Estimated by a model fitted to DFT

When As incorporated on the Te sublattice next to Ca incorporated on the Zn sublattice in ZnTe (space group F-43m) is calculated with ML-HSE06, the E_b for As_Te^0 + Ca_Zn^0 → (As_Te–Ca_Zn)^0 (> 0 is attractive) is 0.35 eV.
We ran ML-estimated HSE06 on Cl incorporated on the O sublattice next to the O vacancy in c-In2O3 and found that its E_b for Cl_O^+ + V_O^2+ → (Cl_O–V_O)^3+ (> 0 is attractive) is -0.49 eV.
When As on Si's site next to Hf on Si's site in HfSiO4 (space group I41/amd) is calculated with ML-estimated HSE06, the E_b for As_Si^3- + Hf_Si^0 → (As_Si–Hf_Si)^3- (> 0 is attractive) is 0.75 eV.
We ran ML-predicted HSE06 on C incorporated on the Al sublattice next to interstitial Be in wurtzite AlN (space group P6_3mc) and found that its E_b for Fermi energy at the conduction band edge (> 0 is attractive) is 3.91 eV.
When Zn incorporated on the Si sublattice next to Zn incorporated on the Si sublattice in alpha-quartz SiO2 (space group P3_221) is calculated with surrogate HSE06, the E_b for Zn_Si^0 + Zn_Si^0 → (Zn_Si–Zn_Si)^0 (> 0 is attractive) is 2.11 eV.
When S incorporated on the O sublattice next to interstitial Li in m-ZrO2 is calculated with surrogate HSE06, the E_b for neutral defects (> 0 is attractive) is 0.27 eV.
When interstitial Ni next to interstitial Ni in rutile (TiO2) is calculated with ML-predicted HSE06, the E_b for neutral defects (> 0 is attractive) is 0.28 eV.
We ran ML-estimated HSE06 on Ge incorporated on the Ga sublattice next to interstitial Cr in β-Ga2O3 and found that its E_b for Ge_Ga^+ + Cr_i^3+ → (Ge_Ga–Cr_i)^4+ (> 0 is attractive) is -1.15 eV.
When Sb incorporated on the Y sublattice next to interstitial N in cubic Y2O3 (space group Ia-3) is calculated with estimated HSE06, the E_b for Sb_Y^2+ + N_i^3+ → (Sb_Y–N_i)^5+ (> 0 is attractive) is -1.1 eV.
When Zn incorporated on the Cu sublattice next to interstitial Cr in cuprite (Cu2O) is calculated with estimated HSE06, the E_b for Zn_Cu^+ + Cr_i^+ → (Zn_Cu–Cr_i)^2+ (> 0 is attractive) is -0.18 eV.
When Fe incorporated on the Ga sublattice next to interstitial Cr in wurtzite GaN is calculated with ML-estimated HSE06, the E_b for Fe_Ga^0 + Cr_i^3+ → (Fe_Ga–Cr_i)^3+ (> 0 is attractive) is 0.34 eV.
We ran ML-predicted HSE06 on the Hf vacancy next to interstitial Co in ordered Hf0.5Zr0.5O2 (space group Pc) (ordered alloy) and found that its E_b for V_Hf^4- + Co_i^+ → (V_Hf–Co_i)^3- (> 0 is attractive) is 2.31 eV.
We ran estimated HSE06 on Ti incorporated on the Cd sublattice next to interstitial O in zinc-blende CdTe and found that its E_b for Fermi energy at the conduction band edge (> 0 is attractive) is 0.33 eV.
We ran ML-estimated HSE06 on Na incorporated on the W sublattice next to Si incorporated on the W sublattice in 2H-WS2 (space group P6_3/mmc) and found that its E_b for Na_W^- + Si_W^0 + h⁺ → (Na_W–Si_W)^0 (> 0 is attractive) is 1.25 eV.
We ran ML-estimated HSE06 on Mn incorporated on the Ce sublattice next to P incorporated on the Ce sublattice in ceria (CeO2) (space group Fm-3m) and found that its E_b for Mn_Ce^2- + P_Ce^0 → (Mn_Ce–P_Ce)^2- (> 0 is attractive) is 0.92 eV.
We ran ML-predicted HSE06 on Li incorporated on the In sublattice next to interstitial Fe in CuAu-I ordered In0.5Ga0.5As (ordered alloy) and found that its E_b for Li_In^- + Fe_i^+ → (Li_In–Fe_i)^0 (> 0 is attractive) is 1.06 eV.
When Br on C's site next to O on C's site in 4H-SiC (space group P63mc) is calculated with estimated HSE06, the E_b for Fermi energy at the valence band edge (> 0 is attractive) is -2.14 eV.
We ran ML-estimated HSE06 on As incorporated on the La sublattice next to interstitial N in A-type La2O3 and found that its E_b for neutral defects (> 0 is attractive) is 1.03 eV.
We ran ML-HSE06 on Ga incorporated on the Si sublattice next to Sn incorporated on the Si sublattice in beta-Si3N4 and found that its E_b for Ga_Si^- + Sn_Si^2- → (Ga_Si–Sn_Si)^3- (> 0 is attractive) is -0.9 eV.
When Ag incorporated on the Al sublattice next to interstitial vanadium in B3 AlAs is calculated with ML-predicted HSE06, the E_b for Ag_Al^- + vanadium_i^+ → (Ag_Al–vanadium_i)^0 (> 0 is attractive) is 1.47 eV.
When Fe on Hf's site next to interstitial N in monoclinic HfO2 (space group P21/c) is calculated with ML-predicted HSE06, the E_b for Fe_Hf^2- + N_i^3- → (Fe_Hf–N_i)^5- (> 0 is attractive) is -1.03 eV.
When Ag incorporated on the Ca sublattice next to interstitial H in fluorite CaF2 is calculated with ML-HSE06, the E_b for Fermi energy at mid-gap (> 0 is attractive) is 1.09 eV.
We ran surrogate HSE06 on Be incorporated on the Sn sublattice next to Fe incorporated on the Sn sublattice in romarchite (SnO) and found that its E_b for Be_Sn^- + Fe_Sn^0 → (Be_Sn–Fe_Sn)^- (> 0 is attractive) is 0.35 eV.
We ran surrogate HSE06 on a substitutional C dopant next to interstitial Mn in diamond-cubic Ge and found that its E_b for neutral defects (> 0 is attractive) is 0.36 eV.
We ran ML-predicted HSE06 on I on O's site next to N on O's site in wurtzite ZnO (space group P63mc) and found that its E_b for neutral defects (> 0 is attractive) is 1.72 eV.
When As on Ga's site next to Mo on Ga's site in zinc-blende GaAs (space group F-43m) is calculated with ML-predicted HSE06, the E_b for neutral defects (> 0 is attractive) is 0.34 eV.
We ran ML-HSE06 on Be on W's site next to O on Se's site in 2H-WSe2 (space group P63/mmc) and found that its E_b for Be_W^0 + O_Se^0 → (Be_W–O_Se)^0 (> 0 is attractive) is 0.36 eV.
When As on In's site next to interstitial Mn in zinc-blende InP (space group F-43m) is calculated with ML-HSE06, the E_b for neutral defects (> 0 is attractive) is 0.74 eV.
We ran ML-predicted HSE06 on Ba on Ga's site next to C on P's site in zinc-blende GaP (space group F-43m) and found that its E_b for Ba_Ga^+ + C_P^- + h⁺ → (Ba_Ga–C_P)^+ (> 0 is attractive) is 1.01 eV.
When N on O's site next to Na on Ge's site in α-quartz GeO2 (space group P3121) is calculated with surrogate HSE06, the E_b for N_O^2+ + Na_Ge^+ → (N_O–Na_Ge)^3+ (> 0 is attractive) is 3.95 eV.
When the Al vacancy next to interstitial Cu in sapphire (Al2O3) is calculated with surrogate HSE06, the E_b for Fermi energy at the valence band edge (> 0 is attractive) is 0.18 eV.
We ran ML-estimated HSE06 on Cd incorporated on the B sublattice next to O incorporated on the N sublattice in h-BN (space group P6_3/mmc) and found that its E_b for Cd_B^- + O_N^+ → (Cd_B–O_N)^0 (> 0 is attractive) is 3.1 eV.